Estimates from a network trained on simulations for known or invented materials (not first-principles results).

ML-r²SCAN gives Sc3In5Ga4Rh4 (R-3m) an energy of the lowest-lying plasmon of 13.5 eV.

ML-r²SCAN gives LaPd8 (I4/mmm) an energy of the lowest-lying plasmon of 8.8 eV.

ML-r²SCAN gives Fe2Pd5Pt2 (C2/m) an energy of the lowest-lying plasmon of 17.4 eV.

ML-r²SCAN gives ZrSe (P6_3/mmc) an energy of the lowest-lying plasmon of 19.8 eV.

ML-r²SCAN gives MgAg3Al2 (P4/mmm) an energy of the lowest-lying plasmon of 11.0 eV.

ML-r²SCAN predicts that MgCoNiGa (F-43m) has an energy of the lowest-lying plasmon of 15.5 eV.

ML-r²SCAN predicts that Rh2PtSn2 (R-3m) has an energy of the lowest-lying plasmon of 15.7 eV.

ML-r²SCAN+rVV10 predicts that ordered BaPd3As0.5Sb0.5 (P-4m2) has an energy of the lowest-lying plasmon of 10.7 eV.